The numbers that follow are not calculations or measurements: all are machine-learned estimates of what the specified method would give. Some random noise has been added.

As for a single Mn interstitial added to a monovacancy with four Sn substituted in its first shell in germanium (remark: all defects neutral), the interstitial trapping energy with estimated HSE06 comes out at 1.9 eV.
Using estimated r2SCAN, we find that the segregation energy per atom (most stable interface position minus a position inside the semiconductor) for Ru at an interstitial site at the boundary between Ge(001) and a film of Hf3Rh5 (relaxed from COD 1523697) (remark: an idealized interface) is -2.6 eV.
If estimated HSE06 is used for Te substituting for S directly beside the Ta interstitial in WS2 (P63/mmc), the resulting binding energy (drop in energy from two distant neutral defects to one neutral pair) is -0.3 eV.
Within estimated HSE06, the attachment energy (one extra neutral interstitial joining a neutral cluster, positive if bound) for an extra B atom between lattice sites added to the vacancy-centred Ge3V cluster in Si (Fd-3m) comes to 6.99 eV.
The table lists the estimated HSE06 binding energy (separated minus paired, all defects neutral) for a defect pair in Ge with Au substituting for Ge next to an extra W atom between lattice sites as 1.6 eV.
